Surrogate-model predictions for known or invented materials (not calculations)

We ran ML-HSE06 on GaCuBHO4 (Cmcm) and found that its ε_inf is 3.47.
We ran ML-HSE06 on Al1 Ir1 La1 O6 (P-31c, No. 163) and found that its ε_inf is 5.26.
We ran ML-HSE06 on Ca1 Mg1 O12 Pb2 Te2 (I41md, No. 109) and found that its ε_inf is 4.07.
We ran ML-r2SCAN on Ba2 Be1 Cs1 O6 P1 (R3c, No. 161) and found that its ε_inf is 3.04.
When Ca2 Cs1 F1 Ge1 O4 (I4/mcm, No. 140) is calculated with ML-r2SCAN, the ε_inf is 3.12.
We ran ML-r2SCAN on ZnCd7O8 (P3m1) and found that its electronic contribution to the dielectric constant from r2SCAN is 6.35.
We ran ML-HSE06 on As1 Ba2 Li1 O1 (P21/m, No. 11) and found that its ε_inf is 6.24.
When In1 Li3 O8 V2 (P1, No. 1) is calculated with ML-r2SCAN and HSE06, the ε_inf is 3.39.
We ran ML-r2SCAN+U and HSE06 on NiP2O6 (Pbcn) and found that its ε_inf is 2.84.
When B1 C3 P3 (P63/mmc, No. 194) is calculated with ML-HSE06, the ε_inf is 6.35.
We ran ML-r2SCAN+U+rVV10 and HSE06 on H2 S2 Zn1 (Pbca, No. 61) and found that its ε_inf is 3.68.
When Ca4 Rb1 Se8 Tl7 (P213, No. 198) is calculated with ML-HSE06, the ε_inf is 7.40.